Surrogate-model predictions

crystal & space group & system & method & remark & result \\
\hline
4H-SiC & - & As_C-Mg_Si pair & ML-predicted HSE06 & shallow levels aren't counted & +1/0 thermodynamic level (from VBM) 0.51 eV \\
In2O3 & Ia-3 & Ge in interstitial configuration [0], bixbyite & surrogate r2SCAN & - & migration enthalpy 1.12 eV \\